Machine-learning estimates, not calculations

compound, system, functional, binding energy (positive if they attract) (Fermi level at mid-gap) [eV]
zinc-blende GaAs, Te_As substitutional defect and the Cr_i defect side by side, estimated HSE06, -0.16